Throughout this document, values are a machine-learned model's estimates of what the named functional would produce, not calculations or measurements. Some random noise has been added.

When a Zr–Ru defect pair (Zr_i–Ru_i) in diamond-cubic germanium (No. 227) is treated with surrogate HSE06, the E_bind for neutral pair from neutral constituents (> 0 is attractive) is 2.1 eV.
The predicted binding energy (positive if they attract) (between neutral defects) for a Si-site vacancy next to Be at the Si position in zinc-blende Si0.5Ge0.5 (an ordered alloy), using surrogate HSE06, is about 0.62 eV.
What does surrogate r2SCAN give for the segregation energy (final minus initial energy as the dopant leaves the semiconductor interior for the best interface site) of C on the Si sublattice sitting between the Cr3Si film and the SiGe(001) surface (remark: an idealized interface)? -2.0 eV.
Evaluating the relaxed interfacial work of separation for a layer of Mg(0001) on a substrate of Mo2C(111) with C at an areal density of 6.1 nm^-2 sandwiched between them (remark: not checked against measurements) with surrogate r2SCAN gives 3.3 J m⁻².
We consider an extra S atom between lattice sites sitting between the HfGe film and the Si(111) surface (remark: an idealized interface), for which the surrogate r2SCAN dopant segregation energy is -1.56 eV.
Entry for Sn on Ge's site next to interstitial Ru in diamond-cubic Ge (Fd-3m): surrogate HSE06 binding energy (positive if they attract) (between neutral defects) = about -0.03 eV.
Density functional theory with surrogate r2SCAN puts the segregation energy (minimum dopant energy over interface sites minus its energy within the semiconductor) for one Co atom in an interstitial position at the Si(001) face beneath a layer of Pt5Ga3 (remark: an idealized interface) at -1.3 eV.
In the case of a complex of the hafnium interstitial and a substitutional molybdenum impurity in Si-I, the pair binding energy for neutral pair from neutral constituents (energy released on pairing) from surrogate HSE06 is about 3.0 eV.
The surrogate r2SCAN prediction for the segregation energy (dopant energy at the best interface site minus that inside the semiconductor) of the Li interstitial at the interface between Tm and SiGe(001) (remark: an idealized interface) is -0.7 eV.
Within the surrogate r2SCAN approximation, the work of separation (relaxed separated slabs minus the joined interface, per unit area, with the impurity on its preferred side) for the interface between TiN(001) and zinc blende-structured SiC(110) containing 7.5 Zr atoms per square nanometre (remark: not checked against measurements) takes the value about 2.1 J m⁻².
The surrogate r2SCAN functional places the interfacial work of separation for MgF2(101) coated with Tl(0001), with a sheet density of 1.3e15 F atoms per cm² at the boundary (remark: not checked against measurements) at 0.8 J m⁻².
With exchange and correlation described by surrogate r2SCAN, the dopant segregation energy for interstitial Nb placed at the Co-on-SiGe(110) interface (remark: an idealized interface) is -2.07 eV.
For interstitial Hf sitting between the YSi film and the Ge(110) surface (remark: an idealized interface), the surrogate r2SCAN interfacial segregation energy (energy at the preferred interface site, taking the semiconductor interior as zero) is -2.62 eV.
Here the binding energy (neutral pair from neutral constituents, positive if bound) for a nearest-neighbor Fᵢ–Naᵢ pair in cubic boron arsenide (F4̄3m, cubic) is given by surrogate HSE06 as about 2.2 eV.
